SnS₂ monolayer/Ta (110); ML-r2SCAN+rVV10; ideal work of separation (unrelaxed): 8.39 J m-2